Surrogate-model predictions

ML-estimated r2SCAN gives Mo on the Ga site paired with a Ga vacancy carrying total charge -2 in wurtzite GaN a migration energy of 2.67 eV.
ML-estimated HSE06 gives vacancy-mediated phosphorus diffusion in In2O3 (Ia-3) (bixbyite, on O's site, paired with a vacancy of O, charge +1) a diffusion barrier of 2.17 eV.
estimated r2SCAN gives the interstitial Co atom in charge state +3 in LiTaO3 (rhombohedral) a migration barrier of 2.26 eV.
ML-r2SCAN predicts that migration of interstitial Mn in Y2O3 (Ia-3) (bixbyite, charge +1) has a rate-limiting migration barrier of 0.8 eV.